Output of a DFT surrogate for materials that may not exist (not simulated directly)

| Crystal | Space group | System | Method | Result |
|---|---|---|---|---|
| Ag2 Mn1 O6 W1 | I4/mmm | - | ML-DFT-HSE06 | density of states effective mass for electrons 1.57 m_e |
| Na2 Te3 Th1 | C2/m | - | ML-r2SCAN+rVV10 | V/N 32.8 Å³/atom |
| B1 O1 | P41212 | at 300 K | ML-DFT-r2SCAN | frequency below which phonons contribute 50% of κ_L 98 cm^-1 |
| Hf1 Ru1 Sn6 | Cmmm | - | ML-DFT-r2SCAN | unscreened plasma energy (minimum over polarisation directions) 3.45 eV |